# Output of a DFT surrogate for real and hypothetical materials

* aluminum vanadium selenide AlV4Se8 [No. 216], (110) facet: ML-r2SCAN+rVV10 WF 5.20 eV
* rubidium thallium silver chloride RbTlAgCl6 [No. 5]: ML-r2SCAN+rVV10 CBM effective mass 16.8 mₑ
* intermetallic Rh2Cu3Au2 [No. 12]: ML-r2SCAN estimated energy gap 0.00 eV
* C12H21ClO3Sn2 [No. 2]: ML-r2SCAN+rVV10 estimated energy gap 4.00 eV